Rough figures, taken from calculations and perturbed at random

At the approximate HSE level, the O_{N}-Y_{Al} associate in aluminum nitride (AlN) shows a binding energy (positive if they attract) (O_N(+1) + Y_Al(0) → O_N–Y_Al(+1)) of 0.81 eV.
At the approximate HSE level, the F_{O}-Ti_{Zr} associate in monoclinic zirconia shows a binding energy (positive if they attract) (F_O(+1) + Ti_Zr(0) → F_O–Ti_Zr(+1)) of 0.12 eV.
According to approximate HSE, C on O's site next to interstitial F in monoclinic HfO2 (space group P21/c) (remark: C_O–F_i(+1) can rearrange into a lower defect; C_O–F_i can rearrange into a lower defect; F_i can rearrange into a lower defect) has a binding energy (positive if they attract) (C_O(+2) + F_i(-1) → C_O–F_i(+1)) of 1.93 eV.
At the approximate HSE level, the Mg_{Ga}-V_{Ga} associate in monoclinic gallium oxide (remark: Mg_Ga–v_Ga(-3) may not be converged; Mg_Ga–v_Ga can rearrange into a lower defect; the host may rearrange around v_Ga(-2); v_Ga can rearrange into a lower defect) shows a binding energy (positive if they attract) (Mg_Ga(-1) + v_Ga(-2) → Mg_Ga–v_Ga(-3)) of 0.27 eV.
At the approximate HSE level, the Li_{Be}-Li_{Be} associate in wurtzite beryllium oxide (space group P6₃mc) shows a binding energy (positive if they attract) (Li_Be(0) + Li_Be(+1) → Li_Be–Li_Be(+1)) of 0.78 eV.
At the approximate HSE level, the F_{N}-Si_{Ga} associate in gallium nitride (GaN) shows a binding energy (positive if they attract) (F_N(+2) + Si_Ga(+1) → F_N–Si_Ga(+3)) of -1.29 eV.
According to approximate HSE, the N_{P}-V_{In} associate in indium phosphide (InP) (remark: N_P–v_In can rearrange into a lower defect; v_In can rearrange into a lower defect) has a binding energy (positive if they attract) (N_P(0) + v_In(-3) → N_P–v_In(-3)) of 0.21 eV.
According to approximate HSE, B on C's site next to interstitial H in 3C-SiC (space group F-43m) has a binding energy (positive if they attract) (Fermi level at the conduction band's bottom) of 0.39 eV.
At the approximate HSE level, the Mo_{In}-Si_{In} associate in cubic indium oxide shows a binding energy (positive if they attract) (between neutral defects) of 0.25 eV.
According to approximate HSE, the F_{O}-V_{Si} associate in zircon-type hafnium silicate (remark: F_O–v_Si(+1) can rearrange into a lower defect; the host may rearrange around F_O–v_Si(+1); F_O–v_Si can rearrange into a lower defect; v_Si(0) can rearrange into a lower defect; v_Si can rearrange into a lower defect) has a binding energy (positive if they attract) (F_O(+1) + v_Si(0) → F_O–v_Si(+1)) of 1.95 eV.
According to approximate HSE, the Sn_{Ge}-Hᵢ associate in germanium (Ge) has a binding energy (positive if they attract) (Fermi level at the valence band's top) of 0.3 eV.
At the approximate HSE level, P on S's site next to a vacancy of S in 2H-MoS2 (space group P63/mmc) shows a binding energy (positive if they attract) (between neutral defects) of 0.47 eV.
At the approximate HSE level, the B_{Si}-Hᵢ associate in silicon (Si) shows a binding energy (positive if they attract) (between neutral defects) of 1.53 eV.
According to approximate HSE, the Hf_{Si}-Hf_{Si} associate in beta-silicon nitride has a binding energy (positive if they attract) (between neutral defects) of 0.56 eV.
According to approximate HSE, the Hf_{In}-Oᵢ associate in monoclinic IGZO (InGaZnO₄) (space group P2/m) (alloy in an ordered configuration) has a binding energy (positive if they attract) (Hf_In(+1) + O_i(-2) → Hf_In–O_i(-1)) of 0.87 eV.
According to approximate HSE, the Sn_{Si}-Kᵢ associate in low quartz (silica) (remark: the host may rearrange around Sn_Si–K_i(-1); the host may rearrange around K_i(-1)) has a binding energy (positive if they attract) (Sn_Si(0) + K_i(-1) → Sn_Si–K_i(-1)) of 4.33 eV.
According to approximate HSE, the B_{Ga}-V_{Ga} associate in gallium arsenide (GaAs) (remark: B_Ga–v_Ga can rearrange into a lower defect; v_Ga can rearrange into a lower defect) has a binding energy (positive if they attract) (B_Ga(0) + v_Ga(-1) → B_Ga–v_Ga(-1)) of -0.01 eV.
According to approximate HSE, the Hf_{La}-N_{O} associate in hexagonal lanthanum oxide (space group P-3m1) (remark: the host may rearrange around Hf_La–N_O(+6); Hf_La–N_O(+6) may not be converged; the host may rearrange around N_O(+5); N_O(+5) may not be converged) has a binding energy (positive if they attract) (Hf_La(+1) + N_O(+5) → Hf_La–N_O(+6)) of 0.48 eV.
At the approximate HSE level, In on Zn's site next to Sn on Zn's site in wurtzite ZnO (space group P63mc) shows a binding energy (positive if they attract) (In_Zn(+1) + Sn_Zn(+2) → In_Zn–Sn_Zn(+3)) of -1.34 eV.
At the approximate HSE level, the Al_{Ge}-Al_{Ge} associate in alpha-quartz germanium dioxide (space group P3₁21) (remark: the host may rearrange around Al_Ge–Al_Ge(+1); a lower state of Al_Ge–Al_Ge(+1) may be missing) shows a binding energy (positive if they attract) (Fermi level at the host's own trapped hole's level) of 0.99 eV.
According to approximate HSE, a vacancy of Si next to a vacancy of Si in zinc-blende SiGe (space group F-43m) (an ordered alloy) (remark: v_Si–v_Si(-2) can rearrange into a lower defect; v_Si–v_Si can rearrange into a lower defect) has a binding energy (positive if they attract) (v_Si(-1) + v_Si(-1) → v_Si–v_Si(-2)) of 0.27 eV.
At the approximate HSE level, the C_{O}-N_{O} associate in monoclinic ordered Hf₀.₅Zr₀.₅O₂ (space group Pc) (alloy in an ordered configuration) (remark: a level of C_O–N_O may be missing) shows a binding energy (positive if they attract) (between neutral defects) of 2.82 eV.
At the approximate HSE level, the N_{Se}-Nb_{W} associate in 2H-tungsten diselenide (space group P6₃/mmc) shows a binding energy (positive if they attract) (between neutral defects) of 0.64 eV.
According to approximate HSE, Be on C's site next to Sn on C's site in C (space group Fd-3m) has a binding energy (positive if they attract) (between neutral defects) of 5.72 eV.
According to approximate HSE, the Si_{As}-Si_{As} associate in cubic boron arsenide (space group F-43m) has a binding energy (positive if they attract) (Si_As(-1) + Si_As(-1) → Si_As–Si_As(-2)) of -0.46 eV.
At the approximate HSE level, Nb on Sn's site next to Zn on Sn's site in rutile SnO2 (space group P42/mnm) shows a binding energy (positive if they attract) (Fermi level at the conduction band's bottom) of 1.21 eV.
At the approximate HSE level, the Al_{Zn}-Cl_{S} associate in zinc-blende ZnS (remark: the host may rearrange around Al_Zn–Cl_S(0)) shows a binding energy (positive if they attract) (between neutral defects) of 0.59 eV.
According to approximate HSE, the N_{O}-V_{Y} associate in cubic yttrium oxide (space group Ia-3) has a binding energy (positive if they attract) (N_O(0) + v_Y(0) → N_O–v_Y(0)) of 4.92 eV.
According to approximate HSE, the Al_{B}-Be_{B} associate in h-boron nitride has a binding energy (positive if they attract) (Al_B(0) + Be_B(0) → Al_B–Be_B(0)) of 0.49 eV.
According to approximate HSE, the Cl_{O}-Hf_{Al} associate in alpha-alumina (space group R-3c) (remark: the host may rearrange around Cl_O–Hf_Al(-3); some electrons of Cl_O–Hf_Al(-3) may be the host's own; a lower state of Cl_O–Hf_Al(-3) may be missing; the host may rearrange around Cl_O(-1); some electrons of Hf_Al(-2) may be the host's own) has a binding energy (positive if they attract) (Cl_O(-1) + Hf_Al(-2) → Cl_O–Hf_Al(-3)) of 1.53 eV.